Surrogate-model predictions

[ML-r²SCAN+rVV10] TaSb2(10-1) [C2/m] on top of PbCl2(100) [Pnma] (remark: this method failed a lab check: work of separation): interface separation energy = 0.28 J m⁻²
[ML-r²SCAN+rVV10] P4/nmm PaAs2(001) on Im-3m Li(110): interface separation energy = 1.63 J m⁻²
[ML-r²SCAN+rVV10] MnO2(100) [P4_2/mnm] on top of Ge(100) [Fd-3m]: interface separation energy = 1.76 J m⁻²
[ML-r²SCAN+rVV10] Cr(110) [Im-3m] on top of Mo3B2(100) [P4/mbm]: interface separation energy = 4.65 J m⁻²
[ML-r²SCAN+rVV10] ZrO2(11-1) [P2_1/c] on top of InTaO4(010) [P2/c]: interface separation energy = 1.04 J m⁻²
[ML-r²SCAN+rVV10] NbP(101) [I4_1md] on top of YPt3(110) [Pm-3m]: interface separation energy = 4.01 J m⁻²
[ML-r²SCAN+rVV10] MoO3(100) [Pnma] on top of AlNbO4(20-1) [C2/m]: interface separation energy = 0.33 J m⁻²
[ML-r²SCAN+rVV10] Cmcm BaPd(010) on Pbam Ca2SnO4(101) (remark: this method failed a lab check: work of separation): interface separation energy = 0.85 J m⁻²
[ML-r²SCAN+rVV10] Cu(110) [Fm-3m] on top of CoGe(100) [C2/m]: interface separation energy = 3.63 J m⁻²
[ML-r²SCAN+rVV10] Ir(001) bonded to MoSi2(101) (molybdenum disilicide structure) (remark: this method has passed no lab check, and failed one on pairs that react): work of interfacial separation per unit area = 5.07 J m⁻²
[ML-r²SCAN+rVV10] NbC(100) [Fm-3m] on top of TiC(100) [Fm-3m]: interface separation energy = 4.03 J m⁻²
[ML-r²SCAN+rVV10] Pd3Sn(110) [Pm-3m] on top of ScAl3(110) [Pm-3m]: interface separation energy = 4.44 J m⁻²
[ML-r²SCAN+rVV10] NbN(10-10) [P-6m2] on top of Bi2Te3(0001) [R-3m] (remark: this method failed a lab check: work of separation): interface separation energy = 0.34 J m⁻²
[ML-r²SCAN+rVV10] InSbS3(001) [Pnma] on top of AlN(10-10) [P6_3mc]: interface separation energy = 0.99 J m⁻²
[ML-r²SCAN+rVV10] V3Ge(100) [Pm-3n] on top of Pt2Ge(10-11) [P-62m]: interface separation energy = 4.4 J m⁻²
[ML-r²SCAN+rVV10] Al(100) [Fm-3m] on top of Ti3B4(001) [Immm]: interface separation energy = 3.15 J m⁻²
[ML-r²SCAN+rVV10] Ag2ZnSiS4(010) [Pc] on top of Nd2O3(0001) [P-3m1]: interface separation energy = 0.91 J m⁻²
[ML-r²SCAN+rVV10] Cu2SnTe3(010) [Imm2] on top of HfC(100) [Fm-3m]: interface separation energy = 0.85 J m⁻²
[ML-r²SCAN+rVV10] Tc(10-10) [P6_3/mmc] on top of Ba2NF(01-12) [R-3m] (remark: this method failed a lab check: work of separation): interface separation energy = 0.78 J m⁻²
[ML-r²SCAN+rVV10] Tc(0001) [P6_3/mmc] on top of TbAsO4(100) [I4_1/amd] (remark: this method failed a lab check: work of separation): interface separation energy = 1.18 J m⁻²
[ML-r²SCAN+rVV10] Ta2Si(112) [I4/mcm] on top of Na3P(0001) [P6_3/mmc] (remark: this method failed a lab check: work of separation): interface separation energy = 2.09 J m⁻²
[ML-r²SCAN+rVV10] WTe2(001) [Pmn2_1] on top of MoO2(101) [P4_2/mnm]: interface separation energy = 0.59 J m⁻²
[ML-r²SCAN+rVV10] PtGe(001) [Pnma] on top of La2TiO5(100) [Pnma] (remark: this method failed a lab check: work of separation): interface separation energy = 1.33 J m⁻²
[ML-r²SCAN+rVV10] Pm-3m Ti3AlN(100) on R-3m Bi(0001): interface separation energy = 1.06 J m⁻²